Estimates, from a fitted model

compound | ML-estimated formation energy [eV/at.]
InCuPb2 intermetallic 0.01
Tl2SiO3 -1.92
Yb10Mo -0.01
cesium potassium gallium iodide CsK3Ga3I13 -1.07
Co2CaSb4N2O16 -1.43
europium lithium germanide EuLiGe -0.69
Gd3O4 -3.76
Ti0.6Ta0.4 intermetallic -0.02
calcium titanium vanadium oxide Ca7Ti4V2O20 -3.28
BiHS2 (Pnma) -0.25
cerium vanadium boride CeVB4 -0.74
sodium europium fluoride NaEuF4 (P-6) -3.81
zirconium nitride Zr3N -1.07
SnGeSeS2 -0.44
ErLi3 0.03
sodium indium hydride NaInH4 -0.03
barium phosphide Ba3P2 -1.18
K6TeTi2O10 -2.35
Zn2S3O8 -1.50
HgTcK6I6Cl6 -1.42
CsTeVO6 -1.89
BaSi2CI2N4 -0.98
rubidium palladium bromide Rb2PdBr4 -1.41
Zr0.05Ti0.95Ga intermetallic -0.50